Rough figures, taken from calculations and perturbed at random.

Within the approximate r2SCAN approximation, the E_seg (relative to bulk Si₀.₇₅Ge₀.₂₅) for Si₀.₇₅Ge₀.₂₅ on (110) Si with Sb substitution for either Ge or Si at the interface (sheet concentration of 1.19×10¹⁴ atoms/cm²) (remark: the alloy is an ordered stand-in) takes the value 0.04 eV.
With exchange and correlation described by approximate HSE06, the (+1/0) charge transition level above the VBM for a N–Al defect pair (N_O–Al_Si) in α-quartz silica (P3₂21) is 1.87 eV.
For R-3m AgScO2(01-12) on F-43m ZnTe(110), the valence band offset ΔEv (positive if lower in ZnTe) at the approximate r2SCAN+rVV10 with HSE06 band edges level of theory is -1.92 eV.
When a Mg–Mg defect pair (Mg_Al–Mg_Al) in rhombohedral perovskite lanthanum aluminate is treated with approximate r2SCAN, the E(d = 5.36 Å) − E(nearest pair) for q = -2 (lowest found) is -0.1 eV.
The predicted conduction band offset ΔEc (positive if lower in Te₂O₅) for the P2₁/c HfO₂(101̄)/P2₁ Te₂O₅(001) heterointerface, using approximate r2SCAN+rVV10 with HSE06 band edges, is 2.56 eV.
The short answer is that the approximate r2SCAN+rVV10 with HSE06 band edges conduction band offset ΔEc (positive if lower in BaCu₂O₂) for the Cm ScAl₃N₄(010) [wurtzite (11-20)]/I4₁/amd BaCu₂O₂(100) heterointerface is 1.77 eV.
Question: For La on Zr's site next to N on O's site in ZrSiO4 (I41/amd), what is the (+1/0) charge transition level above the VBM in approximate r2SCAN? Answer: about 0.99 eV.
